ML estimates for materials that may not exist (not first-principles results):

ML-r2SCAN+rVV10 run on Be5 S4 Se1 [Imm2, #44], temperature: 300 finished: isotope-pure κ_ph at T = 300 K, averaged over directions (BTE, r2SCAN) = 79 W/m·K
ML-r2SCAN run on Au1 Gd1 O8 W2(100) [P1̄, #2], from the bulk band edges finished: ionization potential = 6.11 eV
ML-HSE06 run on Pd2RuO6 [P-1] finished: electronic dielectric constant = 10.5
ML-r2SCAN run on Au3 K6 Pr3 Rh16 Zr8 [R3̄m, #166] finished: modulus of rigidity = 22.1 GPa